Machine-learning estimates for known or invented materials.

[an ML model of a dielectric-dependent hybrid + spin-orbit coupling] β-In0.25Ga1.75O3/β-Al0.75Ga1.25O3 on β-In0.25Ga1.75O3(010) (remark: this method failed a lab check): VBO (β-In0.25Ga1.75O3 relative to β-Al0.75Ga1.25O3) = -0.1 eV
[an ML model of a dielectric-dependent hybrid + spin-orbit coupling] junction between β-(Al0.25Ga0.75)2O3 and β-Al1.25In0.5Ga0.25O3, pseudomorphic on β-Al1.5Ga0.5O3(010) (remark: this method failed a lab check): VBO (β-Al0.5Ga1.5O3 relative to β-Al1.25In0.5Ga0.25O3) = 0.1 eV